Predictions of a model fitted to DFT for real and hypothetical materials:

| formula | method | result |
|---|---|---|
| I4/mmm Cs2HgO2(001) on Fm-3m SrO(100) | ML-r2SCAN+rVV10 with HSE06 band edges | valence band step from SrO to Cs2HgO2 -0.21 eV |
| film of Sr3GeO(010) on Cu3VS4(110) | ML-r2SCAN+rVV10 with HSE06 band edges | valence band step from Cu3VS4 to Sr3GeO 1.71 eV |
| film of RuAs2(010) on orthorhombic perovskite BaTiO3(010) | ML-r2SCAN+rVV10 with HSE06 band edges | valence band step from BaTiO3 to RuAs2 2.27 eV |
| film of AlF3(01-12) on rhombohedral Bi2OS2(0001) | ML-r2SCAN+rVV10 with HSE06 band edges | valence band step from Bi2OS2 to AlF3 -6.79 eV |
| film of GaS(0001) on AlP(110) | ML-r2SCAN+rVV10 with HSE06 band edges | valence band step from AlP to GaS 0.10 eV |
| Fm-3m Cs2GeF6(111) on P63/mmc WSe2(0001) | ML-r2SCAN+rVV10 with HSE06 band edges | valence band step from WSe2 to Cs2GeF6 -4.75 eV |
| Fddd Sc2S3(001) on F-43m BAs(110) | ML-r2SCAN+rVV10 with HSE06 band edges | valence band step from BAs to Sc2S3 -1.25 eV |
| film of MgGeAs2(001) on BaHfN2(001) | ML-r2SCAN+rVV10 with HSE06 band edges | valence band step from BaHfN2 to MgGeAs2 0.13 eV |